# Properties predicted by machine learning for materials that may not exist

Within ML-r²SCAN with HSE06 band edges, P vacancy in Mg2GeSiP4 (space group I-4) (remark: further charges may be stable) is found to have a (1+/0) thermodynamic transition level above the valence band edge of 1.01 eV.

Interstitial H (Hᵢ) in BiO₄V (space group #88) was studied in ML-DD-RSH-CAM (remark: further charges may be stable), where its (1+/0) thermodynamic transition level above the valence band edge equals 1.93 eV.

A N substitutional on O (NO) in Mo₃O₁₂Y₂ (space group #32) was studied in ML-r²SCAN with HSE06 band edges (remark: further charges may be stable), where its (1+/0) thermodynamic transition level above the valence band edge equals 1.24 eV.

V on Be's site in Be2C (space group Fm-3m) was studied in ML-r²SCAN with HSE06 band edges (remark: further charges may be stable), where its (1+/0) thermodynamic transition level above the valence band edge equals 1.51 eV.

Within ML-r²SCAN with HSE06 band edges, As on Al's site in Al2AsP (space group P-4m2) (remark: further charges may be stable) is found to have a (1+/0) thermodynamic transition level above the valence band edge of 1.21 eV.

Within ML-HSE06, a Mg substitutional on Cu (MgCu) in Cu₂S₃SeSnZn (space group #1) (remark: further charges may be stable) is found to have a (1+/0) thermodynamic transition level above the valence band edge of 1.13 eV.

Within ML-HSE06, a Mg substitutional on Cu (MgCu) in AgCuS₄SiZn (space group #82) (remark: further charges may be stable) is found to have a (1+/0) thermodynamic transition level above the valence band edge of 2.51 eV.

Within ML-r²SCAN+rVV10 with HSE06 band edges, F on S's site in Zn4SSe3 (space group R3m) (remark: further charges may be stable) is found to have a (1+/0) thermodynamic transition level above the valence band edge of 2.09 eV.

Within ML-r²SCAN+rVV10 with HSE06 band edges, a Sm substitutional on Hg (SmHg) in HgS (space group #216) (remark: further charges may be stable; 4f levels left out) is found to have a (1+/0) thermodynamic transition level above the valence band edge of 0.35 eV.

A Zr substitutional on La (ZrLa) in LaTe₃Y (space group #63) was studied in ML-r²SCAN+rVV10 with HSE06 band edges (remark: further charges may be stable), where its (1+/0) thermodynamic transition level above the valence band edge equals 0.49 eV.

A N substitutional on O (NO) in O₂Os (space group #58) was studied in ML-HSE06 (remark: further charges may be stable), where its (1+/0) thermodynamic transition level above the valence band edge equals 0.34 eV.

A N substitutional on O (NO) in Ga₂MgO₄ (space group #74) was studied in ML-r²SCAN with HSE06 band edges (remark: further charges may be stable), where its (1+/0) thermodynamic transition level above the valence band edge equals 1.28 eV.

Within ML-HSE06, Pb on Bi's site in Mg2GaBiN4 (space group Pmn21) (remark: further charges may be stable) is found to have a (1+/0) thermodynamic transition level above the valence band edge of 0.23 eV.

A La substitutional on Ca (LaCa) in CaSiSr (space group #62) was studied in ML-HSE06 (remark: further charges may be stable), where its (1+/0) thermodynamic transition level above the valence band edge equals 0.83 eV.

A La substitutional on Hg (LaHg) in AgGaHg₂S₄ (space group #121) was studied in ML-r²SCAN with HSE06 band edges (remark: further charges may be stable), where its (1+/0) thermodynamic transition level above the valence band edge equals 1.18 eV.

A Nb-on-P antisite defect (NbP) in tetragonal NbO₅P was studied in ML-HSE06 (remark: further charges may be stable), where its (1+/0) thermodynamic transition level above the valence band edge equals 1.26 eV.